Compound & Symmetry & Case & Theory & Remark & Result \\
\hline
PtF$_{3}$ & R$\bar{3}$m & 300 K & ML-DFT (r2SCAN) & - & lattice thermal conductivity 6.0 W/(m K) \\
YSc$_{7}$Te$_{4}$Se$_{8}$ & P6$_{3}$/mmc & Hf substitutional on Se & ML-r²SCAN+rVV10 with HSE06 band edges & further charges may be stable & transition level below conduction band (+1/0) 0.31 eV \\
Na$_{2}$SrTh$_{2}$N$_{4}$ & R$\bar{3}$m & - & ML-r²SCAN+rVV10 & - & net magnetic moment 0.000 μB per atom \\
K2MgSe2 & Imm2 & - & ML-DFT (r2SCAN) & - & refractive index 1.90 \\